P-3m1 SrMg2Sb2(10-11) on R-3c LaAlO3(10-14) / ML-r2SCAN+rVV10 with HSE06 band edges / conduction offset (film less substrate): -0.14 eV
monoclinic Ca2Tb3Al5Pd30 (C2) / ML-r²SCAN / absorption of a small sphere in water (400 to 700 nm): 15.6 μm²/μm³
orthorhombic Ag2BeSnS4 (Pmn2_1) / ML-r2SCAN+rVV10 / mean phonon frequency: 220 cm-1
tetragonal V4AgAu5 (P4/mmm) / ML-r²SCAN / bulk over shear modulus: 2.62